Estimates, from a fitted model

# ML-estimated highest optical mode frequency [cm⁻¹]; ML-estimated energy of formation [eV/atom]; ML-estimated thermal conductivity [W/mK]; ML-estimated shear modulus [GPa]
K$_{2}$ZnH$_{12}$W$_{2}$O$_{14}$ | 2787 -1.48 1.0 11.2
Ru$_{2}$Sb$_{2}$O$_{7}$ | 726 -1.34 7.2 89
K$_{4}$Mo$_{21}$S$_{25}$ | 438 -0.85 2.5 25.4
Lu$_{3}$HgH$_{10}$ | 1585 -0.44 3.3 38.4
LiGaH4 | 1901 -0.14 3.4 7.5
Rb$_{4}$Mo$_{21}$S$_{24}$ | 447 -0.85 2.2 23.0
Sb$_{3}$Cl$_{8}$ (R$\bar{3}$m) | 322 -0.94 0.71 6.6
Mn$_{0.69}$Zn$_{0.31}$O (Fm$\bar{3}$m) | 416 -1.95 4.6 62